Compound	Functional	Remark	Valence-band offset (film minus the substrate) [eV]
Fm-3m Xe(100) on P-4m2 InGaP2(112) [zincblende (110)], fit 3	ML-r²SCAN+rVV10 with HSE06 band edges	-	-2.82
La3TaO7(001) on BaMoO4(001)	ML-r²SCAN+rVV10 with HSE06 band edges	-	1.57
KCuO2(110) on InSe(0001) [P6_3/mmc]	ML-r²SCAN+rVV10 with HSE06 band edges	-	-0.02
P-3m1 Cs2PtC2(10-10) on P-4m2 CdZnTe2(112) [zincblende (110)]	ML-r²SCAN+rVV10 with HSE06 band edges	-	1.85
Fm-3m Mg2Si(110) on Cmce LaOS(110)	ML-r²SCAN+rVV10 with HSE06 band edges	-	1.06
hexagonal GaN(10-10) on AlSb(110)	ML-r²SCAN+rVV10 with HSE06 band edges	-	-1.70
P(010) on triclinic HfZrO4(001) [baddeleyite (001)]	ML-r²SCAN+rVV10 with HSE06 band edges	-	3.51
MgI2(0001) on LuN(100)	ML-r²SCAN+rVV10 with HSE06 band edges	-	-3.16
hexagonal CdSe(10-10) on GeSe(001)	ML-r²SCAN+rVV10 with HSE06 band edges	-	-0.98
KDyS2(10-14) on As2Te3(100)	ML-r²SCAN+rVV10 with HSE06 band edges	4f levels left out	-0.63
YInO3(10-10) on AuBr(001)	ML-r²SCAN+rVV10 with HSE06 band edges	-	-0.69
NaI(100) on Cu2O(111), coincidence cell 2	ML-r²SCAN+rVV10 with HSE06 band edges	-	-1.65
B6P(10-11) on Y2SiO5(11-1)	ML-r²SCAN+rVV10 with HSE06 band edges	-	2.42
AlSb(110) on LaFeO3(100)	ML-r²SCAN+rVV10 with HSE06 band edges	-	2.63
NdN(100) on SrZrN2(10-14)	ML-r²SCAN+rVV10 with HSE06 band edges	4f levels left out	0.23
CdF2(110) on tetragonal ZrO2(001), coincidence cell 2	ML-r²SCAN+rVV10 with HSE06 band edges	-	-1.67